Formula & Theory & Remark & Valence-band edge of β-Al$_{0.5}$Ga$_{1.5}$O$_3$ above that of β-Al$_{0.25}$In$_{0.25}$Ga$_{1.5}$O$_3$ [eV] \\
\hline
junction between β-Al$_{0.5}$Ga$_{1.5}$O$_3$ and β-Al$_{0.25}$In$_{0.25}$Ga$_{1.5}$O$_3$, (010) orientation, at the in-plane lattice constant of β-Al$_{0.5}$Ga$_{1.5}$O$_3$ & an ML model of a dielectric-dependent hybrid+SOC & this method failed a lab check & 0.03 \\